formula, symmetry, system, functional, remark, result
SrSnO3/Y0.5Bi0.5ScO3 heterostructure on Ca0.5Pb0.5HfO3(001), -, -, an ML model of a dielectric-dependent hybrid + SOC, this method failed a lab check, CBO (Y0.5Bi0.5ScO3 relative to SrSnO3) 1.44 eV
trigonal HfO6PdTe, "P312, no. 149", -, ML-r²SCAN, -, estimated energy band gap 1.74 eV
Cr2Rh3N, P-6m2, (11-23) surface, ML-RPBE, -, OH adsorption energy (RPBE) -0.59 eV
orthorhombic Cl4GaIn, "Pnma, no. 62", -, ML-HSE, -, high-frequency relative permittivity 3.22
hexagonal LaO6SbSi, "P6_322, no. 182", "single La ↔ Sb site swap, charge: 0", ML-r²SCAN, -, E_f (close antisite pair) 5.07 eV
trigonal CsO8Pa3(0001), "P-3m1, no. 164", -, ML-r²SCAN+rVV10, -, IP 3.61 eV
HfFe8Co4Ni5, I4/m, -, ML-r²SCAN, -, ħω_p 4.41 eV
tetragonal As2CoMnSr(105), "I-4m2, no. 119", -, ML-RPBE, -, H adsorption energy (RPBE) 0.13 eV
monoclinic CaN2Ni(110), "C2/m, no. 12", -, ML-RPBE, -, N adsorption energy (RPBE) 1.03 eV
film of CsO(011) on In2S3(001), -, -, ML-r²SCAN+rVV10 with HSE06 band edges, -, VBO (CsO relative to In2S3) 1.41 eV
triclinic B3CCo6O20S4, "P-1, no. 2", -, ML-HSE, -, high-frequency relative permittivity 3.01
PbTe23S12O84, P1, -, ML-r²SCAN and r²SCAN+rVV10, -, high-frequency relative permittivity 4.04
triclinic BrH2O2Sm, "P1, no. 1", at 300 K, ML-r²SCAN, -, κ_L (isotopically pure) 3.3 W/m·K
cubic Ir, "Fm-3m, no. 225", isolated In impurity, ML-r²SCAN, -, impurity solution energy relative to its pure element 0.51 eV
monoclinic Bi2O17Sr17, "C2/m, no. 12", -, ML-HSE, -, formation enthalpy -2.52 eV per atom
tetragonal Mg3N4SiSr, "I4_1/a, no. 88", substitutional vanadium on the magnesium site, ML-HSE, further charges may be stable, (0/+) donor level above the valence band 2.80 eV
monoclinic AlMg6Si2(10-1), "C2/m, no. 12", -, ML-r²SCAN, -, specific surface energy 0.72 J/m^2
film of BeSe(110) on Rb2Se(110), -, -, ML-r²SCAN+rVV10 with HSE06 band edges, -, VBO (BeSe relative to Rb2Se) -0.03 eV
triclinic GeO8TiZn4, "P-1, no. 2", -, ML-r²SCAN, -, "isotopically pure average lattice thermal conductivity at 300 K (r2SCAN, BTE) 5.9 W/m·K"
CsHgGaSe3, C2/c, "(010) surface, from the bulk band edges", ML-HSE, -, IP 5.21 eV
film of Zr5Si3(10-10) on Au(110), -, -, ML-r²SCAN+rVV10, this method failed a lab check, W_sep 3.88 J/m^2
Fr2NaFeF6, Fm-3m, at 300 K, ML-r²SCAN+U, -, κ_L (isotopically pure) 1.56 W/m·K
orthorhombic AsCsKP2(101), "Fmmm, no. 69", from the bulk band edges, ML-r²SCAN+rVV10, -, IP 2.71 eV
orthorhombic La3SrTe4(021), "Cmmm, no. 65", -, ML-r²SCAN, -, work function Φ 2.54 eV